A fitted model's guesses (not calculations):

Mn2PuS4 [Cm] (at 300 K) was studied in ML-r2SCAN, where its volumetric heat capacity at constant volume equals 1.89 MJ/(m³ K).
Within ML-r2SCAN, Ca5Si2N6 [C2/c] (at 300 K) is found to have a volumetric heat capacity at constant volume of 2.19 MJ/(m³ K).
CuCoPdO₄ [Imma, orthorhombic] (300 K) was studied in ML-r²SCAN+U, where its volumetric heat capacity at constant volume equals 3.00 MJ/(m³ K).
C₂H₂AgN₃ [P-1, triclinic] (300 K) was studied in ML-r2SCAN, where its volumetric heat capacity at constant volume equals 1.96 MJ/(m³ K).